Estimates from a network trained on simulations.

compound	theory	remark	result
Fm-3m NdSb(100) on Pm-3m HfRu(100)	ML-r2SCAN+rVV10	this method failed a lab check	work of separation 2.71 J/m²
a-SiLuTiOxNy (Si:Lu:Ti = 81:10:9, O:N = 50:50)	ML-r2SCAN with HSE06's shift	a learned potential made the glass; this method failed a lab check	estimated Tauc gap 3.59 eV